Estimates, from a fitted model

# ML-estimated average volume per atom [Å³]; ML-estimated H_V [GPa]; ML-estimated bulk modulus [gigapascals]; ML-estimated Debye temperature θ_D [K]
Cl3 H3 Li5 N1 O1: 13.50 1.16 22 350
As2 F12 O2 S1 Se4: 17.21 1.43 12 170
H2 In2 O11 S1 Se2: 12.75 2.86 39 300
Li1 Mo1 Zr1: 18.61 2.71 80 300
SrMoO3F6: 14.87 1.91 27 250
Hf12 Li2 O5 Re6: 15.58 10.9 200 290
YbSn<sub>2.3</sub>Br<sub>0.7</sub>: 27.4 1.65 47 180
B4 Ga1 Li3 O9: 9.59 6.1 54 570
Li2 O11 P4: 11.80 4.25 44 480
Ba3 F2 Fe2 O5: 15.45 3.73 100 340
Ba1 Mg1 O2: 16.05 5.8 90 390